Estimates, from a fitted model

Answer: the room-temperature ML-estimated smallest direct gap of Si0.0368B0.0092P0.945Sn0.009 is 1.51 electron-volts.

IrF4 — ML-estimated direct gap: 1.5 eV